| formula | space group | system | method | ionization potential [eV] |
|---|---|---|---|---|
| Rb2Mg2Te3 | C2/c | (31-1) surface | ML-r2SCAN+rVV10 | 4.51 |
| tetragonal AgGaSiSe₄ | I-4 | (100) surface | ML-DFT-r2SCAN | 6.05 |